Rough figures, taken from calculations and perturbed at random

monoclinic ZrO2, Ti-on-Zr substitution and Sc at a site normally held by Zr on neighbouring sites; approximate HSE06 (remark: the host may rearrange around Sc_Zr–Ti_Zr(+1)); binding energy associated with Sc_Zr(0) + Ti_Zr(+1) → Sc_Zr–Ti_Zr(+1) 0.24 eV